Estimates from a network trained on simulations (not simulated directly)

ML-r2SCAN run on β-cadmium monouranate, calculated at 300 K finished: lattice thermal conductivity without isotope scattering = 9.3 W/(m·K)
ML-r2SCAN+rVV10 with HSE06 band edges run on cubic yttrium monoselenide (100)/cubic zinc sulfide (100) Schottky contact (remark: this method failed a lab check) finished: Schottky barrier to the conduction band = 0.60 eV
ML-r2SCAN+rVV10 run on monoclinic ZrTe₂O₆ (space group P2₁) finished: shear modulus μ = 24.7 GPa
an ML model of a dielectric-dependent hybrid + SOC run on strontium hafnate/KTa₀.₂₅Nb₀.₇₅O₃ heterojunction, (001) orientation, at the in-plane lattice constant of LaScO₃ (remark: this method failed a lab check) finished: valence band offset (SrHfO₃ relative to KTa₀.₂₅Nb₀.₇₅O₃) = -0.56 eV
ML-r2SCAN+U run on monoclinic Mo₅Cu₃Ce₂F₃₀ (space group C2/c) finished: conduction-band effective mass = 18.4 m₀
ML-r2SCAN run on tetragonal RuUGe (space group P4/nmm) finished: ρ(300 K) = 91 μΩ-cm
ML-r2SCAN+rVV10 run on I4/mmm HfH2(101) on Fm-3m YP(100) (remark: this method failed a lab check) finished: work of separation per unit area = 1.42 J/m²
ML-r2SCAN run on tetragonal SrCa₂CuSe₄ (space group I-42m) (remark: without LO-TO splitting) finished: highest Γ-point phonon frequency = 232 cm⁻¹
ML-r2SCAN with HSE06's shift run on amorphous Sb₀.₆Te₀.₂₃Si₀.₁₃S₀.₀₄ (remark: a learned potential made the glass; this method failed a lab check) finished: estimated Tauc gap = 0.33 eV
ML-r2SCAN run on indium in contact with aluminum antimonide (001) finished: interfacial energy = 0.25 J/m²
ML-r2SCAN on a learned potential's paths run on trigonal Al₄Li₃KO₈ (space group P31c), Kᵢ migration, ion charge: 2, path: the easiest finished: activation barrier for hopping = 0.85 eV
ML-r2SCAN+rVV10 run on nickel(001) on calcium fluoride (110) (fluorite structure) (remark: this method failed a lab check) finished: interface separation energy = 0.71 J/m²
ML-r2SCAN+rVV10 run on amorphous Se₀.₄₃Te₀.₃₄Ge₀.₁₄As₀.₀₉ (remark: a learned potential made the glass) finished: formation energy relative to the pure elements = -0.03 eV per atom
ML-r2SCAN run on tetragonal RuCo₃Zr₄ (space group P4mm) finished: Drude plasma energy ħΩ_p = 3.83 eV
ML-r2SCAN+U run on orthorhombic Mn₂O₅P (space group Pnnm) (remark: without LO-TO splitting) finished: highest Γ-point phonon frequency = 1083 cm⁻¹
ML-r2SCAN run on amorphous zirconia with a SiAg metal gate (remark: a learned potential made the glass) finished: work of adhesion Wad for rigid separation = 1.27 J/m²